| crystal | space group | case | functional | remark | result |
|---|---|---|---|---|---|
| GeS2 | P-3m1, #164 | C at the S position (C_{S}), at the defect's most favorable μ limit | ML-r2SCAN+rVV10 with HSE06 band edges | further charges may be stable | defect formation energy at mid-gap 3.39 eV |
| ZnBe2Se3 | Cc, #9 | Li at the Be position (Li_{Be}), at the defect's most favorable μ limit | ML-r2SCAN with HSE06 band edges | further charges may be stable | defect formation energy at mid-gap -0.26 eV |
| Ag2TiTe3 | C2/m, #12 | Ag vacancy (V_{Ag}), at the defect's most favorable μ limit | ML-r2SCAN with HSE06 band edges | further charges may be stable | defect formation energy at mid-gap -0.04 eV |
| YBiO3 | R3c | interstitial Ni | an ML model of the study of a defect (r2SCAN, against HSE06's band edges) | further charges may be stable | mid-gap defect formation energy in the most favourable chemical-potential limit 2.13 eV |
| V2Se9 | P-1, #2 | Cl at the Se position (Cl_{Se}), at the defect's most favorable μ limit | ML-r2SCAN+rVV10 with HSE06 band edges | further charges may be stable | defect formation energy at mid-gap 0.57 eV |
| Sr2TiO3F2 | P4/nmm, #129 | F on the O site (F_{O}), at the defect's most favorable μ limit | ML-r2SCAN with HSE06 band edges | further charges may be stable | defect formation energy at mid-gap -0.80 eV |
| Mg3HgTe4 | I-42m, #121 | Mg vacancy (V_{Mg}), at the defect's most favorable μ limit | ML-r2SCAN+rVV10 with HSE06 band edges | further charges may be stable | defect formation energy at mid-gap 1.38 eV |
| RhScSe | P213, #198 | Rh vacancy (V_{Rh}), at the defect's most favorable μ limit | ML-r2SCAN with HSE06 band edges | further charges may be stable | defect formation energy at mid-gap 0.62 eV |
| In6WO12 | R-3, #148 | interstitial Ni (Ni_{i}) | an ML model of the study of a defect (r2SCAN, against HSE06's band edges, with one trapped carrier's self-interaction removed) | further charges may be stable | mid-gap defect formation energy in the most favourable chemical-potential limit -0.13 eV |
| HgAl4Sb4Te | R3m, #160 | interstitial Au (Au_{i}) | an ML model of the study of a defect (r2SCAN, against HSE06's band edges) | further charges may be stable | mid-gap defect formation energy in the most favourable chemical-potential limit 1.21 eV |
| WMoSe4 | P-6m2, #187 | F at the Se position (F_{Se}), at the defect's most favorable μ limit | ML-r2SCAN+rVV10 with HSE06 band edges | further charges may be stable | defect formation energy at mid-gap 1.63 eV |
| SrZn(CO3)2 | C2/c | interstitial O, in the growth that favours it most | ML-r2SCAN with HSE06 band edges | further charges may be stable | defect formation energy at mid-gap 1.99 eV |
| BaSr2As2 | P-3m1, #164 | O at the As position (O_{As}), at the defect's most favorable μ limit | ML-r2SCAN+rVV10 with HSE06 band edges | further charges may be stable | defect formation energy at mid-gap 1.32 eV |
| InSb | F-43m, #216 | interstitial H (H_{i}) | an ML model of the study of a defect (r2SCAN, against HSE06's band edges) | further charges may be stable | mid-gap defect formation energy in the most favourable chemical-potential limit 1.61 eV |
| BaAsSe3 | P21/c | Br on Se's site, in the growth that favours it most | ML-r2SCAN+rVV10 with HSE06 band edges | further charges may be stable | defect formation energy at mid-gap 1.23 eV |
| CaAl4S7 | Pmn21 | In on Ca's site, in the growth that favours it most | ML-r2SCAN with HSE06 band edges | further charges may be stable | defect formation energy at mid-gap 0.55 eV |